A fitted model's guesses.

Calculations on monoclinic In3Ir2Ba2 (space group C2/m) with ML-r2SCAN meta-GGA yield a speed of longitudinal sound waves of 3.30 km/s.